Estimates, from a fitted model

Columns: ML-estimated Debye temperature Θ_D [K]; ML-estimated thermal conductivity λ [W/m·K]
DyRuP: 329 12.6
Ti2SiGeCu2O10: 525 2.73
MgHgS2: 213 1.62
Cd3YN: 267 8.8
PrAsPO: 308 2.78
monoclinic Mg9LuPd3 (C2/m): 288 33.6
TaCo2Nb3: 327 13.6
PH6AuAg4B2F6: 175 0.73
Re8H7N3O4: 354 14.9
GdCsHgTe3: 126 0.53
Gd3Ni2O7: 388 4.69
ErFeGe5: 333 7.5
cubic Ni6Cr6C (Fd-3m): 498 3.92
SrTaCo2Tl: 208 6.8
AlB4: 947 114
Ce3NdHg3: 142 6.8
SrCu2As0.85Sb1.15: 231 14.3
BaCu2N2: 291 6.7
Al4Fe9Si6Ni3Ge3: 521 8.8
Sc3RhSi3: 471 4.86
ZnSiPt: 282 23.4
P20BiMo4: 472 6.8
ZrTi5Sb4Pd5Pt2: 244 2.66
CsSeCo: 152 1.29